Machine-learning estimates, not calculations

Substitutional Te on the O site immediately neighbouring La at a site normally held by Hf in monoclinic HfO2 was studied in ML-predicted HSE06, where its binding energy for La_Hf(+1) + Te_O(+6) → La_Hf–Te_O(+7) equals 1.55 eV.